Estimates, from a fitted model

For each compound: ML-estimated band-gap energy [eV]; ML-estimated Debye temperature θ_D [kelvins]; ML-estimated formation enthalpy [eV/atom]; ML-estimated volume per atom [Å³]; ML-estimated high-frequency dielectric constant
K6Cu(TeO5)2, 2.5, 330, -1.65, 16.1, 3.0
Rb2Zn7Si2As8, 1.5, 260, -0.38, 23, 9
Mn2B2O7 (Fd-3m), 2.0, 670, -2.15, 9.6, 5.0
Gd0.15Er0.85MnO3, 1.3, 450, -3.05, 11.7, 5.2
B0.5O0.5, 5.2, 620, -2.08, 11.3, 2.9
Rb0.2Na0.8BiS2, 1.1, 220, -0.76, 25, 8
Rb9In13S24, 3.0, 190, -1.08, 29, 4.3
BaCoSSe, 1.0, 240, -1.36, 25, 6.5
Na3PS3.4Se0.6, 3.2, 260, -1.06, 22, 4.0
CaRbTl2O2, 1.9, 170, -1.49, 23, 5.2
Hf0.9Sn0.1O2, 5.6, 470, -3.67, 11.6, 4.3
MoNi3O6 (R3, no. 146), 2.1, 480, -1.56, 10.3, 5.2
Ba1.8Sr0.2SmTaO6, 4.4, 380, -3.45, 15.5, 4.3
Ni0.94Sr0.06P2Pb2O8, 3.9, 340, -2.04, 13.4, 3.6
Cs3Bi1.81Sb0.19Cl9, 3.0, 140, -1.62, 33, 3.5
Cu3Si3Al2O12, 3.3, 690, -2.55, 9.6, 3.3
Cs0.3Rb0.7CdCl3, 4.9, 190, -1.78, 28, 2.9
CoGa0.8Al1.2Se4 (I-4, no. 82), 2.1, 250, -0.78, 23, 6.3
Fe1.29Ni0.71SiO4 (Pnma, no. 62), 3.4, 530, -2.18, 10.6, 3.4
Mn3MoN4, 1.4, 480, -0.50, 11.2, 10
Na2In2Sn0.92Si0.08Se6, 2.2, 160, -0.79, 29, 5.3
LaSBr, 3.7, 220, -2.46, 28, 5.0
Sr2.55Ca0.45B2N4, 3.4, 390, -1.25, 15.6, 3.9
GaC2H6TeCl3, 3.2, 170, -0.38, 16.6, 3.1
BaZr0.999Ga0.001O3, 4.9, 540, -3.70, 14.7, 4.4
Sn2SbS1.81Se0.19I3, 1.6, 150, -0.40, 33, 9
Gd3.75Sc0.25O6, 5.5, 390, -3.79, 15.5, 3.9
LiEuS2O9, 2.8, 370, -2.15, 12.3, 2.9
Ba2LaSmTe5, 1.3, 170, -1.83, 37, 7.4
Ga1.65Cu1.08S1.92, 1.9, 300, -0.68, 18.7, 7.8
Cs0.16Rb1.84TeBr6, 2.1, 130, -1.17, 35, 4.4
CsInFeS3, 1.7, 190, -0.99, 28, 4.6